crystal  space group  theory  result
Tl-doped Au at 900 K  -  ML-DFT-r2SCAN  grain-boundary segregation free energy ΔG_seg -0.36 eV
Zn₇Cu₄La₃ (001) surface  Immm  ML-DFT-r2SCAN  electron work function 3.21 eV